Estimates for ideal, clean interfaces

{"formula": "Fm-3m Al(110) on Pm-3n V3Sb(110)", "xc": "ML-estimated r²SCAN+rVV10", "work of separation per unit area [J/m^2]": 4.8}
{"formula": "Mo3Ge (100)/Co2MnSn (111) interface", "xc": "ML-estimated r²SCAN+rVV10", "work of separation per unit area [J/m^2]": 4.75}
{"formula": "trigonal La2O3 (0001)/AgAlSe2 (110) interface", "xc": "ML-estimated r²SCAN+rVV10", "work of separation per unit area [J/m^2]": 0.81}
{"formula": "Dy (10-10)/hexagonal BN (0001) interface", "xc": "ML-estimated r²SCAN+rVV10", "remark": "this method failed a lab check: work of separation", "work of separation per unit area [J/m^2]": 0.73}
{"formula": "P4/mmm CuAu(101) on I4/mmm WSi2(001)", "xc": "ML-estimated r²SCAN+rVV10", "work of separation per unit area [J/m^2]": 2.88}
{"formula": "Na2O (110)/cubic GaN (110) interface", "xc": "ML-estimated r²SCAN+rVV10", "work of separation per unit area [J/m^2]": 1.51}
{"formula": "Au (100)/NdCd (110) interface", "xc": "ML-estimated r²SCAN+rVV10", "work of separation per unit area [J/m^2]": 2.91}
{"formula": "BaNbO3 (110)/ScAlN2 (110) [wurtzite (10-10)] interface", "xc": "ML-estimated r²SCAN+rVV10", "remark": "this method failed a lab check: work of separation", "work of separation per unit area [J/m^2]": 1.5}